Neural-network predictions for materials that may not exist

We ran ML-HSE06 on a learned potential's paths on Ca migration by the vacancy mechanism in CaNi2Ga(PO4)3 in Imma (charge: 2, path: the easiest) and found that its E_mig is 1.29 eV.